Machine-learning estimates, not calculations

BaAg$_5$(10$\bar{1}$0) covered by β-MoTe$_2$(001) by ML-predicted r²SCAN+rVV10 => ideal work of separation 1.11 J m-2
K$_2$SnCl$_6$(100) covered by LaSn$_3$(110) by ML-predicted r²SCAN+rVV10 (remark: this method failed a lab check: work of separation) => ideal work of separation 0.72 J m-2
NbC(110) covered by V(110) by ML-predicted r²SCAN+rVV10 (remark: this method has passed no lab check, and failed one on pairs that react) => ideal work of separation 5.3 J m-2
MnF$_2$(100) covered by Rh(110) by ML-predicted r²SCAN+rVV10 (remark: this method failed a lab check: work of separation) => ideal work of separation 0.85 J m-2
Nb$_3$S$_4$(10$\bar{1}$0) covered by Nb$_{21}$S$_8$(100) by ML-predicted r²SCAN+rVV10 => ideal work of separation 1.92 J m-2
Pt$_2$Ge(10$\bar{1}$0) covered by Mo$_3$Si(110) by ML-predicted r²SCAN+rVV10 => ideal work of separation 4.56 J m-2
Fm-3m LiBr(100) on I41/a SrZnF4(001) by ML-predicted r²SCAN+rVV10 => ideal work of separation 0.86 J m-2
Cu$_3$Al(100) covered by RuB$_2$(001) by ML-predicted r²SCAN+rVV10 => ideal work of separation 3.59 J m-2
Sr(111) on TaC(001) (rock salt structure) by ML-predicted r²SCAN+rVV10 (remark: this method has passed no lab check, and failed one on pairs that react) => ideal work of separation 1.45 J m-2
RbH(110) covered by BaZnF$_4$(010) by ML-predicted r²SCAN+rVV10 => ideal work of separation 0.78 J m-2
Ru(10$\bar{1}$0) covered by Cr(111) by ML-predicted r²SCAN+rVV10 => ideal work of separation 4.71 J m-2
PbSe(100) covered by LaCu$_2$(10$\bar{1}$1) by ML-predicted r²SCAN+rVV10 (remark: this method failed a lab check: work of separation) => ideal work of separation 1.42 J m-2
Cmcm ScGe(010) on P6422 TaSi2(10-10) by ML-predicted r²SCAN+rVV10 => ideal work of separation 2.52 J m-2
LaOCl(001) covered by ZnSnAs$_2$(100) by ML-predicted r²SCAN+rVV10 => ideal work of separation 0.35 J m-2
cubic ZrO$_2$(111) covered by 4H SiC(0001)B by ML-predicted r²SCAN+rVV10 => ideal work of separation 2.46 J m-2
ZnCN$_2$(110) covered by Co$_2$MnSi(110) by ML-predicted r²SCAN+rVV10 (remark: this method failed a lab check: work of separation) => ideal work of separation 0.87 J m-2
TiN(110) covered by Pt$_3$Sn(111) by ML-predicted r²SCAN+rVV10 (remark: this method has passed no lab check, and failed one on pairs that react) => ideal work of separation 3.19 J m-2
orthorhombic CsPbBr$_3$(010) covered by KErS$_2$(10$\bar{1}$4) by ML-predicted r²SCAN+rVV10 => ideal work of separation 0.63 J m-2
I4/mmm VNi3(001) on Fm-3m NaF(100) by ML-predicted r²SCAN+rVV10 (remark: this method failed a lab check: work of separation) => ideal work of separation 0.56 J m-2
Fm-3m Cs2GeF6(110) on I4/mmm PbF4(001) by ML-predicted r²SCAN+rVV10 => ideal work of separation 0.26 J m-2
LaVO$_4$(010) covered by Mg(10$\bar{1}$0) by ML-predicted r²SCAN+rVV10 (remark: this method failed a lab check: work of separation) => ideal work of separation 0.75 J m-2
InAs(110) covered by BaBiO$_3$(111) by ML-predicted r²SCAN+rVV10 => ideal work of separation 1.44 J m-2
LaCuOSe(102) covered by CuS$_2$(110) by ML-predicted r²SCAN+rVV10 (remark: this method failed a lab check: work of separation) => ideal work of separation 0.74 J m-2
InSb(100) covered by RuAl(100) by ML-predicted r²SCAN+rVV10 (remark: this method failed a lab check: work of separation) => ideal work of separation 3.83 J m-2
Ti$_5$Se$_4$(100) covered by Yb(111) by ML-predicted r²SCAN+rVV10 => ideal work of separation 1.34 J m-2
Ag$_3$Sn(001) covered by ZrTe(10$\bar{1}$0) by ML-predicted r²SCAN+rVV10 => ideal work of separation 0.65 J m-2
Im-3m Mo(100) on Pbam Ru5Si3(010) by ML-predicted r²SCAN+rVV10 => ideal work of separation 5.12 J m-2
NaInS$_2$(10$\bar{1}$4) covered by TaSi$_2$(10$\bar{1}$0) by ML-predicted r²SCAN+rVV10 (remark: this method failed a lab check: work of separation) => ideal work of separation 1.4 J m-2
Pbcn CaB2O4(001) on F-43m ZnTe(110) by ML-predicted r²SCAN+rVV10 => ideal work of separation 0.37 J m-2
Sr$_3$SnO(100) covered by YMg(110) by ML-predicted r²SCAN+rVV10 => ideal work of separation 1.43 J m-2
ZnSe(110) covered by BaAu$_2$P$_4$(001) by ML-predicted r²SCAN+rVV10 => ideal work of separation 0.51 J m-2
I4/mmm WSi2(101) on P-3m1 Ta2C(01-11) by ML-predicted r²SCAN+rVV10 => ideal work of separation 3.67 J m-2